Estimates from a network trained on simulations:

formula, functional, remark, unrelaxed W_sep [J m⁻²]
WSi3/amorphous Al2O3, ML-r²SCAN, a learned potential made the glass, 1.3
crystalline IrW on amorphous HfO2 with 7 O/nm² between them, ML-r²SCAN, a learned potential made the glass, 2.5
crystalline W3Cr/amorphous SiO2, ML-r²SCAN, a learned potential made the glass, 1.8
Cu3Ir/amorphous ZrO2, ML-r²SCAN, a learned potential made the glass, 1.5
MnW on amorphous HfO2 with 7 O/nm² between them, ML-r²SCAN, a learned potential made the glass, 2.8
Mo3Cd on amorphous HfO2, ML-r²SCAN, a learned potential made the glass, 1.2
"largely disordered IrRe/amorphous HfO2, interfacial oxygen 7 nm⁻²", ML-r²SCAN, a learned potential made the glass, 2.1
"largely disordered Pb3Ru/amorphous Al2O3, interfacial oxygen 2 nm⁻²", ML-r²SCAN, a learned potential made the glass, 1.0
crystalline Hf3Ca on amorphous ZrO2, ML-r²SCAN, a learned potential made the glass, 4.5
crystalline W3Ru on amorphous Al2O3 with 4.5 O/nm² between them, ML-r²SCAN, a learned potential made the glass, 2.1
IrTa3 on amorphous ZrO2, ML-r²SCAN, a learned potential made the glass, 3.7
Nb3Ni/amorphous SiO2, ML-r²SCAN, a learned potential made the glass, 1.9
BaZr/amorphous SiO2, ML-r²SCAN, a learned potential made the glass, 2.6
"crystalline Sc/amorphous ZrO2, interfacial oxygen 4.5 nm⁻²", ML-r²SCAN, a learned potential made the glass, 4.8
MnW/amorphous ZrO2, ML-r²SCAN, a learned potential made the glass, 3.2
crystalline Zr3WN4/amorphous HfO2, ML-r²SCAN, a learned potential made the glass, 1.8
Tc3Ta/amorphous Al2O3, ML-r²SCAN, a learned potential made the glass, 2.4
crystalline MoIrN2/amorphous ZrO2, ML-r²SCAN, a learned potential made the glass, 2.4
crystalline HfMo on amorphous ZrO2, ML-r²SCAN, a learned potential made the glass, 4.2
crystalline Pd3Ir/amorphous Al2O3, ML-r²SCAN, a learned potential made the glass, 1.1
CdNi/amorphous SiO2, ML-r²SCAN, a learned potential made the glass, 0.1
crystalline Ti3AlN4/amorphous SiO2, ML-r²SCAN, a learned potential made the glass, 1.0
"largely disordered CaOs/amorphous HfO2, interfacial oxygen 2 nm⁻²", ML-r²SCAN, a learned potential made the glass, 3.6
"crystalline Mo3AlC4/amorphous HfO2, interfacial oxygen 2 nm⁻²", ML-r²SCAN, a learned potential made the glass, 3.0